Surrogate-model predictions

monoclinic HfO₂ (P2₁/c, No. 14), Be_Hf-C_O complex by ML-estimated HSE06 hybrid DFT (remark: shallow levels aren't counted) -> E(0/4−) - E_VBM 4 eV
theta-Al₂O₃, P_Al-Kᵢ complex by ML-HSE06 hybrid DFT -> E_bind (p-type limit, EF = Ev, positive = bound) -0.84 eV
SiC (F-43m), Fe migration by the interstitial mechanism, 3C, charge +1 by ML-estimated r2SCAN meta-GGA -> migration barrier 2.24 eV